Machine-learning estimates, not calculations

Task: estimate the ML-estimated HSE result for a Cu-on-Ga substitution paired with an Al-on-Ga substitution in GaN.
Answer: binding energy E<sub>b</sub> for (Al<sub>Ga</sub>–Cu<sub>Ga</sub>)′ formed from Al<sub>Ga</sub><sup>×</sup> + Cu<sub>Ga</sub>′ (energy released on pairing) 0.03 eV

Q: What does estimated HSE give for an O-on-Al antisite paired with a Ba-on-Al substitution in alpha-Al<sub>2</sub>O<sub>3</sub>?
A: The binding energy E<sub>b</sub> for (Ba<sub>Al</sub>–O<sub>Al</sub>)′′′ formed from Ba<sub>Al</sub>′ + O<sub>Al</sub>′′ (energy released on pairing) is 1.17 eV.

Task: estimate the estimated HSE result for Cd on Ga's site next to interstitial Ga in β-Ga2O3 in C2/m.
Answer: binding energy E<sub>b</sub> for neutral pair from neutral constituents (energy released on pairing) 4.02 eV

Q: What does surrogate HSE give for a Mo-vacancy complex in C in Fd-3m (remark: shallow levels aren't counted)?
A: The (-/0) charge transition level above the VBM is 2.99 eV.

Q: What does estimated HSE give for Na in an interstitial position paired with N in an interstitial position in hexagonal La<sub>2</sub>O<sub>3</sub> (remark: shallow levels aren't counted)?
A: The (0/2+) charge transition level above the VBM is 2.4 eV.

Q: What does ML-HSE give for a Sc-on-Si substitution paired with a C-on-O substitution in alpha-quartz SiO<sub>2</sub> in P3<sub>2</sub>21?
A: The binding energy E<sub>b</sub> for neutral pair from neutral constituents (energy released on pairing) is 2.56 eV.

Task: estimate the ML-predicted HSE result for a Pd-on-C substitution paired with a F-on-C substitution in 4H-SiC.
Answer: binding energy E<sub>b</sub> for Fermi energy at the valence band edge (energy released on pairing) -0.77 eV

Task: estimate the estimated HSE result for Ni in an interstitial position paired with a F-on-N substitution in c-BN (remark: shallow levels aren't counted).
Answer: (2+/3+) charge transition level above the VBM 0.68 eV

Task: estimate the surrogate r²SCAN result for Mn migration by the interstitial mechanism in HfSiO4 in I41/amd (zircon-type, charge +3).
Answer: migration barrier 0.63 eV

Task: estimate the ML-estimated HSE result for a Te-on-O substitution paired with a Li-on-Sn substitution in rutile SnO<sub>2</sub> in P4<sub>2</sub>/mnm.
Answer: binding energy E<sub>b</sub> for neutral pair from neutral constituents (energy released on pairing) 4.69 eV

Task: estimate the estimated HSE result for C in an interstitial position paired with an O-on-N substitution in AlN.
Answer: binding energy E<sub>b</sub> for Fermi energy at mid-gap (energy released on pairing) 0.7 eV

Task: estimate the surrogate r²SCAN result for As hopping between interstitial positions in bixbyite Sc<sub>2</sub>O<sub>3</sub> in Ia-3 (q = +1).
Answer: migration barrier 1.32 eV